Surrogate-model predictions

When Pnma MoGe2(001) on I4/mcm TiSb2(101) is calculated with estimated r2SCAN+rVV10, the work of separation per unit area is 2.25 J/m^2.

We ran estimated r2SCAN+rVV10 on TmTl(100) (Pm3̄m) on Ir(111) (Fm3̄m) and found that its work of separation per unit area is 4.44 J/m^2.

We ran estimated r2SCAN+rVV10 on Mg(0001) (P6₃/mmc) on Rb₃AuO(110) (Pm3̄m) (remark: this method failed a lab check: work of separation) and found that its work of separation per unit area is 0.23 J/m^2.

When CuAl(112̄) (C2/m) on RuAl(100) (Pm3̄m) is calculated with estimated r2SCAN+rVV10, the work of separation per unit area is 5.24 J/m^2.

We ran estimated r2SCAN+rVV10 on Nb₃Ge(100) (Pm3̄n) on YZn(110) (Pm3̄m) and found that its work of separation per unit area is 3.23 J/m^2.

When Nb₂GaC(0001) (P6₃/mmc) on AgYTe₂(101) (P4̄2₁m) is calculated with estimated r2SCAN+rVV10 (remark: this method failed a lab check: work of separation), the work of separation per unit area is 2.18 J/m^2.

We ran estimated r2SCAN+rVV10 on ZnSe(110) (F4̄3m) on AgCd₂GaS₄(100) (Pmn2₁) and found that its work of separation per unit area is 0.38 J/m^2.

When CoSi₂(111) (Fm3̄m) on BiVO₄(110) (C2/c) is calculated with estimated r2SCAN+rVV10 (remark: this method failed a lab check: work of separation), the work of separation per unit area is 1.05 J/m^2.

We ran estimated r2SCAN+rVV10 on Be(0001) bonded to Si₂N₂O(010) (sinoite type) (remark: this method failed its lab check) and found that its interface separation energy is 1.88 J/m^2.

When Ga(010) on B-ended MgB2(10−14) (aluminium diboride structure) is calculated with estimated r2SCAN+rVV10 (remark: this method has passed no lab check, and failed one on pairs that react), the interface separation energy is 1.76 J/m^2.

When Zr₉S₂(001) (I4₁/amd) on VNi₃(001) (I4/mmm) is calculated with estimated r2SCAN+rVV10, the work of separation per unit area is 4.28 J/m^2.

We ran estimated r2SCAN+rVV10 on ThN(111) (Fm3̄m) on FePt(001) (P4/mmm) and found that its work of separation per unit area is 4.32 J/m^2.

We ran estimated r2SCAN+rVV10 on PtAl(100) (P2₁3) on WSi₂(001) (I4/mmm) and found that its work of separation per unit area is 2.88 J/m^2.

When NdGa₂(101̄1) (P6/mmm) on LaYO₃(100) (Pnma) is calculated with estimated r2SCAN+rVV10 (remark: this method failed a lab check: work of separation), the work of separation per unit area is 1.53 J/m^2.

We ran estimated r2SCAN+rVV10 on Ru₂B₃(101̄1) (P6₃/mmc) on Zr₃AlN(001) (Cmcm) and found that its work of separation per unit area is 4.09 J/m^2.

We ran estimated r2SCAN+rVV10 on Rh(111) (Fm3̄m) on ScB₁₂(111) (Fm3̄m) and found that its work of separation per unit area is 5.69 J/m^2.

When BiOI(001) (P4/nmm) on GeO₂(100) (P4₂/mnm) is calculated with estimated r2SCAN+rVV10, the work of separation per unit area is 0.17 J/m^2.

We ran estimated r2SCAN+rVV10 on TmAu(100) (Pm3̄m) on CaMoO₄(112) (I4₁/a) (remark: this method failed a lab check: work of separation) and found that its work of separation per unit area is 1.98 J/m^2.

When Nb(100) (Im3̄m) on Rb₂ZnCl₄(001) (Pnma) is calculated with estimated r2SCAN+rVV10 (remark: this method failed a lab check: work of separation), the work of separation per unit area is 0.59 J/m^2.

We ran estimated r2SCAN+rVV10 on PdCoO₂(011̄2) (R3̄m) on SrCN₂(112̄0) (R3̄m) (remark: this method failed a lab check: work of separation) and found that its work of separation per unit area is 1.42 J/m^2.

We ran estimated r2SCAN+rVV10 on Ti₂GaN(0001) (P6₃/mmc) on SrMg(110) (Pm3̄m) and found that its work of separation per unit area is 2.25 J/m^2.

We ran estimated r2SCAN+rVV10 on PdCu₃(111) (Pm3̄m) on MgTiO₃(0001) (R3̄) (remark: this method failed a lab check: work of separation) and found that its work of separation per unit area is 0.87 J/m^2.

We ran estimated r2SCAN+rVV10 on CaHCl(001) (P4/nmm) on PdSe₂(001) (Pbca) and found that its work of separation per unit area is 0.22 J/m^2.

When Na₂Te(111) (Fm3̄m) on TiS₂(0001) (P3̄m1) is calculated with estimated r2SCAN+rVV10, the work of separation per unit area is 0.38 J/m^2.